Values estimated by a neural network for possibly hypothetical materials (not simulated directly)

| crystal | space group | functional | 633 nm reflectance [%] |
|---|---|---|---|
| Sc₁₂Ti₂₆In₁₀Sn₉ | Immm, orthorhombic | ML-r2SCAN meta-GGA | 52.5 |
| Pd4Zn5Al | P-1 | ML-r2SCAN meta-GGA | 71.1 |
| Zr₃Ta₄Ge | R-3m, rhombohedral | ML-r2SCAN meta-GGA | 58.8 |
| YIr3Sn2 | P6mm | ML-r2SCAN meta-GGA | 57.2 |
| HfSr₂ | Cmmm, orthorhombic | ML-r2SCAN meta-GGA | 56.0 |
| Te₆Ni₂Pt | Immm, orthorhombic | ML-r2SCAN meta-GGA | 63.7 |
| Sc4MoMg3 | Fmmm | ML-r2SCAN meta-GGA | 54.9 |
| HfTiZn₂In | Amm2, orthorhombic | ML-r2SCAN meta-GGA | 53.0 |
| Sr₂LaIr₄Sn₃ | P-4m2, tetragonal | ML-r2SCAN meta-GGA | 47.6 |
| Ta₃Mo₄Sb | R3, rhombohedral | ML-r2SCAN meta-GGA | 58.6 |
| Sr₅AuRu₂ | I4/mcm, tetragonal | ML-r2SCAN meta-GGA | 52.0 |
| Y4Ta2Ir | R-3m | ML-r2SCAN meta-GGA | 54.5 |
| Mg3Zr6C2N | Cm | ML-r2SCAN meta-GGA | 51.3 |
| CaPt3Al2 | P3m1 | ML-r2SCAN meta-GGA | 65.1 |
| LaYRhZn | P-1, triclinic | ML-r2SCAN meta-GGA | 52.2 |
| Eu2Mg20GaPd12 | P-3m1 | ML-r2SCAN meta-GGA | 75.0 |
| Sc3Ru2Ge3 | Cmcm | ML-r2SCAN meta-GGA | 46.6 |
| Ni₃InSn₅ | P6/mmm, hexagonal | ML-r2SCAN meta-GGA | 67.8 |
| Rh2InAs3 | Fmmm | ML-r2SCAN meta-GGA | 51.1 |
| CdFe₆P₄ | Pa-3, cubic | ML-r2SCAN meta-GGA | 51.0 |
| Cu₃Ag₂In | P4/mmm, tetragonal | ML-r2SCAN meta-GGA | 79.9 |
| Co3RuSb8 | P2/m | ML-r2SCAN meta-GGA | 49.7 |
| La₇Au | Fm-3m, cubic | ML-r2SCAN meta-GGA | 74.3 |
| Sr₂RhNb₂ | C2/m, monoclinic | ML-r2SCAN meta-GGA | 48.6 |